Learned estimates of DFT results for known or invented materials.

monoclinic RaHf(AsO$_{4}$)$_{2}$ (C2/m), (110)-oriented surface, from the bulk band edges by ML-HSE06 → E$_{vac}$ − E$_{VBM}$ 8.76 eV
CsCl (Fm-3m), (110) surface, from the bulk band edges by ML-HSE06 → E$_{vac}$ − E$_{VBM}$ 6.72 eV
tetragonal Ga$_{9}$CuAg$_{2}$Sb$_{4}$S$_{22}$ (I-4), (112)-oriented surface, from the bulk band edges by ML-HSE06 → E$_{vac}$ − E$_{VBM}$ 6.29 eV
Rb3ZnNi2F9 (P-3m1), (0001) surface, from the bulk band edges by ML-r²SCAN+U → E$_{vac}$ − E$_{VBM}$ 6.44 eV
hexagonal Mg$_{2}$FeTaO$_{6}$ (P6$_{3}$/mmc), (10-10)-oriented surface, from the bulk band edges by ML-HSE06 → E$_{vac}$ − E$_{VBM}$ 6.76 eV
tetragonal ordered GaSb$_{0.75}$P$_{0.25}$ (I-42m), (112)-oriented surface, from the bulk band edges by ML-r²SCAN+rVV10 → E$_{vac}$ − E$_{VBM}$ 4.80 eV
MnZr7O16 (P1), (1-10) surface, from the bulk band edges by ML-HSE06 → E$_{vac}$ − E$_{VBM}$ 7.45 eV
tetragonal Ba$_{2}$GaNbO$_{6}$ (I4/m), (310)-oriented surface, from the bulk band edges by ML-r²SCAN → E$_{vac}$ − E$_{VBM}$ 6.23 eV
trigonal K$_{3}$Cu$_{2}$HP$_{4}$O$_{14}$ (P3), (11-21)-oriented surface, from the bulk band edges by ML-HSE06 → E$_{vac}$ − E$_{VBM}$ 8.02 eV
HfNbONS2 (R3m), (0001) surface, from the bulk band edges by ML-HSE06 → E$_{vac}$ − E$_{VBM}$ 7.32 eV
monoclinic SrLaInS$_{4}$ (P2$_{1}$/m), (111)-oriented surface, from the bulk band edges by ML-HSE06 → E$_{vac}$ − E$_{VBM}$ 5.68 eV
monoclinic Ba$_{2}$NbN$_{3}$ (C2/c), (061)-oriented surface, from the bulk band edges by ML-HSE06 → E$_{vac}$ − E$_{VBM}$ 3.30 eV
orthorhombic PbTcO$_{4}$Cl (Pmn2$_{1}$), (010)-oriented surface, from the bulk band edges by ML-r²SCAN → E$_{vac}$ − E$_{VBM}$ 8.06 eV
FePdSbO6 (P-31c), (10-10) surface, from the bulk band edges by ML-HSE06 → E$_{vac}$ − E$_{VBM}$ 7.83 eV
rhombohedral Ni$_{2}$GaSbO$_{6}$ (R3), (11-23)-oriented surface, from the bulk band edges by ML-HSE06 → E$_{vac}$ − E$_{VBM}$ 7.96 eV
rhombohedral magnesium nitride (R-3), (10-14)-oriented surface, from the bulk band edges by ML-HSE06 → E$_{vac}$ − E$_{VBM}$ 4.59 eV
Mg6Se5S (C2/m), (10-1) surface, from the bulk band edges by ML-r²SCAN → E$_{vac}$ − E$_{VBM}$ 5.30 eV
orthorhombic GdSiO$_{4}$ (Cmcm), (110)-oriented surface, from the bulk band edges by ML-r²SCAN+U → E$_{vac}$ − E$_{VBM}$ 7.25 eV
cubic Ca$_{3}$PbO (Pm-3m), (210)-oriented surface, from the bulk band edges by ML-HSE06 → E$_{vac}$ − E$_{VBM}$ 2.88 eV
tetragonal barium antimonate (P4$_{2}$/mnm), (111)-oriented surface, from the bulk band edges by ML-HSE06 → E$_{vac}$ − E$_{VBM}$ 7.56 eV
triclinic ZrC$_{2}$O$_{6}$ (P-1), (1-22)-oriented surface, from the bulk band edges by ML-HSE06 → E$_{vac}$ − E$_{VBM}$ 9.10 eV
Ba3CaNb6V2O24 (C2/c), (10-1) surface, from the bulk band edges by ML-HSE06 → E$_{vac}$ − E$_{VBM}$ 8.02 eV
orthorhombic Ge$_{2}$OAs$_{2}$ (Cmc2$_{1}$), (100)-oriented surface, from the bulk band edges by ML-HSE06 → E$_{vac}$ − E$_{VBM}$ 5.96 eV
orthorhombic MgHfN$_{2}$ (Pna2$_{1}$), (110)-oriented surface, from the bulk band edges by ML-r²SCAN → E$_{vac}$ − E$_{VBM}$ 4.53 eV